Estimated by a model fitted to DFT

{"compound": "titanium(III) oxide (11-20) [R-3c] deposited on tantalum nitride (11-20) [P-62m]", "method": "surrogate r2SCAN+rVV10", "W_sep [J m⁻²]": 2.73}
{"compound": "magnesium aluminate (110) [Fd-3m] deposited on barium titanate (11-20) [R3m]", "method": "surrogate r2SCAN+rVV10", "W_sep [J m⁻²]": 2.65}
{"compound": "barium(110)/O-terminated PdCoO2(0001) stack", "method": "surrogate r2SCAN+rVV10", "remark": "this method has passed no lab check, and failed one on pairs that react", "W_sep [J m⁻²]": 4.37}
{"compound": "FeAl3Si2(001) [Pbcn] deposited on HfW2(100) [Fd-3m]", "method": "surrogate r2SCAN+rVV10", "W_sep [J m⁻²]": 4.75}
{"compound": "tungsten disulfide (0001) [P6_3/mmc] deposited on magnesium tetraboride (100) [Pnma]", "method": "surrogate r2SCAN+rVV10", "W_sep [J m⁻²]": 0.47}
{"compound": "ditantalum nitride (11-2-1) [P-31m] deposited on silver(110) [Fm-3m]", "method": "surrogate r2SCAN+rVV10", "W_sep [J m⁻²]": 2.42}
{"compound": "Nb2AlC(0001) [P6_3/mmc] deposited on Zr5Ge3(0001) [P6_3/mcm]", "method": "surrogate r2SCAN+rVV10", "W_sep [J m⁻²]": 4.19}
{"compound": "zinc metatitanate (0001) [R-3] deposited on iridium trifluoride (0001) [R-3c]", "method": "surrogate r2SCAN+rVV10", "W_sep [J m⁻²]": 2.33}
{"compound": "P63/mmc Ta2AlC(0001) on F-43m SiC(111)A", "method": "surrogate r2SCAN+rVV10", "remark": "this method failed a lab check: work of separation", "W_sep [J m⁻²]": 5.26}
{"compound": "NdZn(111) [Pm-3m] deposited on potassium fluoride (100) [Fm-3m]", "method": "surrogate r2SCAN+rVV10", "remark": "this method failed a lab check: work of separation", "W_sep [J m⁻²]": 0.56}
{"compound": "osmium(0001) [P6_3/mmc] deposited on diiron boride (101) [I4/mcm]", "method": "surrogate r2SCAN+rVV10", "W_sep [J m⁻²]": 4.81}
{"compound": "chromium(110)/corundum-type indium oxide (11−20) stack", "method": "surrogate r2SCAN+rVV10", "remark": "this method failed a lab check: a work of adhesion's change between two substrates", "W_sep [J m⁻²]": 3.43}
{"compound": "YAg(110) [Pm-3m] deposited on Nb3Se4(10-10) [P6_3/m]", "method": "surrogate r2SCAN+rVV10", "W_sep [J m⁻²]": 1.96}
{"compound": "AuSn4(010) [Ccce] deposited on zinc diselenide (100) [Pa-3]", "method": "surrogate r2SCAN+rVV10", "remark": "this method failed a lab check: work of separation", "W_sep [J m⁻²]": 0.62}
{"compound": "FeCo(110) [Pm-3m] deposited on niobium nitride (10-10) [P-6m2]", "method": "surrogate r2SCAN+rVV10", "W_sep [J m⁻²]": 3.26}
{"compound": "Pm-3m Pd3Sn(100) on R-3m Ca2AsI(10-14)", "method": "surrogate r2SCAN+rVV10", "remark": "this method failed a lab check: work of separation", "W_sep [J m⁻²]": 1.71}
{"compound": "silver(100) [Fm-3m] deposited on SrCuAs(10-10) [P6_3/mmc]", "method": "surrogate r2SCAN+rVV10", "remark": "this method failed a lab check: work of separation", "W_sep [J m⁻²]": 1.2}
{"compound": "palladium monogermanide (011) [Pnma] deposited on tantalum arsenide (001) [I4_1md]", "method": "surrogate r2SCAN+rVV10", "W_sep [J m⁻²]": 3.28}
{"compound": "gallium fluoride (10-14) [R-3c] deposited on carbon(110) [Fd-3m]", "method": "surrogate r2SCAN+rVV10", "W_sep [J m⁻²]": 1.64}
{"compound": "Pm-3m HoHg(100) on P42/mnm RuIn3(001)", "method": "surrogate r2SCAN+rVV10", "remark": "this method failed a lab check: work of separation", "W_sep [J m⁻²]": 2.84}
{"compound": "Sc5Ge3(0001) [P6_3/mcm] deposited on rhodium(110) [Fm-3m]", "method": "surrogate r2SCAN+rVV10", "W_sep [J m⁻²]": 5.03}
{"compound": "P63/mmc ZrNi3(10-11) on P6/mmm YCo5(10-10)", "method": "surrogate r2SCAN+rVV10", "W_sep [J m⁻²]": 4.42}
{"compound": "Li2PdO2(011) [Immm] deposited on titanium dioxide (110) [P4_2/mnm]", "method": "surrogate r2SCAN+rVV10", "W_sep [J m⁻²]": 0.57}
{"compound": "ScPt3(100) [Pm-3m] deposited on MgPd(110) [Pm-3m]", "method": "surrogate r2SCAN+rVV10", "W_sep [J m⁻²]": 3.25}